foordite (tin niobate), nickel dopant on a tin site (NiSn), in the growth that favours it most; ML-r2SCAN with HSE06 band edges (remark: further charges may be stable); energy of defect formation with the Fermi level at the gap centre: 1.5 eV
ordered Hf₀.₅Ti₀.₅O₂ (No. 88), germanium dopant on a titanium site (GeTi), in the growth that favours it most; ML-r2SCAN with HSE06 band edges (remark: further charges may be stable); energy of defect formation with the Fermi level at the gap centre: 0.0 eV
Be₂Mn₂S₆Si (No. 91), missing sulfur atom (VS), in the growth that favours it most; ML-r2SCAN with HSE06 band edges (remark: further charges may be stable); energy of defect formation with the Fermi level at the gap centre: 2.1 eV
Cd₂Te₃Zn (No. 9), iodine dopant on a tellurium site (ITe), in the growth that favours it most; ML-r2SCAN+rVV10 with HSE06 band edges (remark: further charges may be stable); energy of defect formation with the Fermi level at the gap centre: 0.3 eV
Mo₄O₁₅Pr₂ (No. 14), rhenium dopant on a molybdenum site (ReMo), in the growth that favours it most; ML-r2SCAN with HSE06 band edges (remark: further charges may be stable); energy of defect formation with the Fermi level at the gap centre: 0.7 eV
RbLiHfTeO6 (R3), Rb on Li's site, in the growth that favours it most; ML-r2SCAN with HSE06 band edges (remark: further charges may be stable); energy of defect formation with the Fermi level at the gap centre: 2.3 eV
ordered Mg₀.₅Zn₀.₅Se (No. 115), antisite selenium on the zinc sublattice (SeZn), in the growth that favours it most; ML-r2SCAN+rVV10 with HSE06 band edges (remark: further charges may be stable); energy of defect formation with the Fermi level at the gap centre: 1.7 eV
Hf3TeSe5 (P31m), Hf on Se's site, in the growth that favours it most; ML-r2SCAN+rVV10 with HSE06 band edges (remark: further charges may be stable); energy of defect formation with the Fermi level at the gap centre: 2.3 eV
magnesium silicide (No. 225), iron interstitial defect (Feᵢ); an ML model of the study of a defect (r2SCAN, against HSE06's band edges) (remark: further charges may be stable); defect formation energy at mid-gap under the most favorable growth conditions: 1.7 eV
BaGeTi3O9 (P-6c2), interstitial O, in the growth that favours it most; ML-r2SCAN with HSE06 band edges (remark: further charges may be stable); energy of defect formation with the Fermi level at the gap centre: 2.3 eV
CuHg2GaS4 (I-4), Ti on Hg's site, in the growth that favours it most; ML-r2SCAN with HSE06 band edges (remark: further charges may be stable); energy of defect formation with the Fermi level at the gap centre: 0.8 eV
AgAlSSe (No. 9), strontium dopant on a silver site (SrAg), in the growth that favours it most; ML-r2SCAN with HSE06 band edges (remark: further charges may be stable); energy of defect formation with the Fermi level at the gap centre: 1.5 eV
AgCaScSe₃ (No. 87), antisite silver on the calcium sublattice (AgCa), in the growth that favours it most; ML-r2SCAN with HSE06 band edges (remark: further charges may be stable); energy of defect formation with the Fermi level at the gap centre: 0.0 eV
Cu3VSe4 (P-43m), interstitial Se, in the growth that favours it most; ML-r2SCAN with HSE06 band edges (remark: further charges may be stable); energy of defect formation with the Fermi level at the gap centre: 2.2 eV
ZnSb2O6 (P42/mnm), Se on Sb's site, in the growth that favours it most; ML-r2SCAN with HSE06 band edges (remark: further charges may be stable); energy of defect formation with the Fermi level at the gap centre: 1.7 eV
lanthanum vanadate (No. 141), hafnium dopant on a vanadium site (Hf_V); an ML model of the study of a defect (r2SCAN, against HSE06's band edges, with one trapped carrier's self-interaction removed) (remark: further charges may be stable); defect formation energy at mid-gap under the most favorable growth conditions: 1.8 eV
YInO3 (P63cm), Cl on O's site, in the growth that favours it most; ML-r2SCAN with HSE06 band edges (remark: further charges may be stable); energy of defect formation with the Fermi level at the gap centre: 0.6 eV
Ge (P63/mmc), Ga on Ge's site, in the growth that favours it most; ML-r2SCAN with HSE06 band edges (remark: further charges may be stable); energy of defect formation with the Fermi level at the gap centre: -0.2 eV
lutetium(III) sulfide (No. 206), zirconium dopant on a lutetium site (ZrLu); an ML model of the study of a defect (r2SCAN, against HSE06's band edges) (remark: further charges may be stable); defect formation energy at mid-gap under the most favorable growth conditions: -0.4 eV
Sr5V3O12F (P63/m), interstitial H, in the growth that favours it most; ML-r2SCAN with HSE06 band edges (remark: further charges may be stable); energy of defect formation with the Fermi level at the gap centre: 0.5 eV
zirconium molybdate (No. 12), rhodium dopant on a zirconium site (RhZr), in the growth that favours it most; ML-r2SCAN+rVV10 with HSE06 band edges (remark: further charges may be stable); energy of defect formation with the Fermi level at the gap centre: 1.2 eV
Li3P7 (P212121), N on P's site, in the growth that favours it most; ML-r2SCAN with HSE06 band edges (remark: further charges may be stable); energy of defect formation with the Fermi level at the gap centre: 1.5 eV
Y2Be3Cd9Te12Se3 (R3), Cd on Be's site, in the growth that favours it most; ML-r2SCAN+rVV10 with HSE06 band edges (remark: further charges may be stable); energy of defect formation with the Fermi level at the gap centre: 0.0 eV
Na₃Se₄V (No. 122), antisite vanadium on the sodium sublattice, in the growth that favours it most; ML-r2SCAN+rVV10 with HSE06 band edges (remark: further charges may be stable); energy of defect formation with the Fermi level at the gap centre: 1.1 eV
MgZn2Te2Se (P3m1), interstitial Li; an ML model of the study of a defect (r2SCAN+rVV10, against HSE06's band edges) (remark: further charges may be stable); defect formation energy at mid-gap under the most favorable growth conditions: 0.5 eV
ordered In₀.₅Ga₀.₅As (No. 122), gold dopant on an indium site (AuIn), in the growth that favours it most; ML-r2SCAN+rVV10 with HSE06 band edges (remark: further charges may be stable); energy of defect formation with the Fermi level at the gap centre: 1.6 eV
magnesium orthosilicate (No. 36), hydrogen interstitial defect (Hᵢ), in the growth that favours it most; ML-r2SCAN with HSE06 band edges (remark: further charges may be stable); energy of defect formation with the Fermi level at the gap centre: 1.9 eV
CuGa₃Se₅ (No. 1), copper self-interstitial (Cuᵢ), in the growth that favours it most; ML-r2SCAN+rVV10 with HSE06 band edges (remark: further charges may be stable); energy of defect formation with the Fermi level at the gap centre: 1.1 eV
Bi₂Ge₂Te₇ (No. 122), zinc dopant on a bismuth site (ZnBi); an ML model of the study of a defect (r2SCAN, against HSE06's band edges, with one trapped carrier's self-interaction removed) (remark: further charges may be stable); defect formation energy at mid-gap under the most favorable growth conditions: 0.6 eV
Bi₆O₁₂Se (No. 148), lead dopant on a bismuth site (PbBi); an ML model of the study of a defect (r2SCAN, against HSE06's band edges) (remark: further charges may be stable); defect formation energy at mid-gap under the most favorable growth conditions: 0.3 eV
Zr2TiS6 (C2/m), interstitial Ti, in the growth that favours it most; ML-r2SCAN+rVV10 with HSE06 band edges (remark: further charges may be stable); energy of defect formation with the Fermi level at the gap centre: -1.5 eV
GeSi3Se8 (P3221), interstitial Zr; an ML model of the study of a defect (r2SCAN, against HSE06's band edges) (remark: further charges may be stable); defect formation energy at mid-gap under the most favorable growth conditions: 2.9 eV